Output of a DFT surrogate for real and hypothetical materials

Task: estimate the ML-HSE06 + spin-orbit coupling result for the junction between Cd0.9375Zn0.0625Te and Hg0.3125Mg0.6875Se0.3125Te0.6875 (substrate: Zn0.125Cd0.875Te(001)) (remark: this method failed a lab check).
Answer: conduction band discontinuity ΔEc (positive if higher in Hg0.3125Mg0.6875Se0.3125Te0.6875) -0.11 eV

Q: What does ML-HSE06 + spin-orbit coupling give for the junction between InAs and In0.4375Ga0.5625P0.5Sb0.5 (substrate: InP(001)) (remark: this method failed a lab check)?
A: The conduction band discontinuity ΔEc (positive if higher in In0.4375Ga0.5625P0.5Sb0.5) is 0.73 eV.

Task: estimate the ML-HSE06 + spin-orbit coupling result for the junction between In0.25Ga0.75As0.375Sb0.625 and GaSb0.8125As0.1875 (substrate: GaSb(110)) (remark: this method failed a lab check).
Answer: conduction band discontinuity ΔEc (positive if higher in GaAs0.1875Sb0.8125) 0.18 eV

Q: What does ML-HSE06 + spin-orbit coupling give for the junction between Ga0.8125In0.1875Sb and Ga0.125Al0.875Sb (substrate: In0.6875Ga0.3125As(001)) (remark: this method failed a lab check)?
A: The conduction band discontinuity ΔEc (positive if higher in Al0.875Ga0.125Sb) is 0.18 eV.

Q: What does ML-HSE06 + spin-orbit coupling give for Hg0.0625Cd0.9375S/In0.625Al0.375As on InP(001) (remark: this method failed a lab check)?
A: The conduction band discontinuity ΔEc (positive if higher in In0.625Al0.375As) is 0.38 eV.

Q: What does ML-HSE06 + spin-orbit coupling give for the junction between Ga0.9375In0.0625As and AlAs0.75P0.1875Sb0.0625 (substrate: GaP(001)) (remark: this method failed a lab check)?
A: The conduction band discontinuity ΔEc (positive if higher in AlAs0.75P0.1875Sb0.0625) is -0.43 eV.

Task: estimate the ML-HSE06 + spin-orbit coupling result for the junction between In0.4375Ga0.5625As0.5Sb0.5 and Ga0.1875In0.8125As (substrate: GaSb(001)) (remark: this method failed a lab check).
Answer: conduction band discontinuity ΔEc (positive if higher in In0.8125Ga0.1875As) -0.36 eV

Task: estimate the ML-HSE06 + spin-orbit coupling result for the junction between In0.1875Ga0.8125As0.6875Sb0.3125 and In0.5Al0.5As0.6875Sb0.3125 (substrate: InP(110)) (remark: this method failed a lab check).
Answer: conduction band discontinuity ΔEc (positive if higher in In0.5Al0.5As0.6875Sb0.3125) 0.43 eV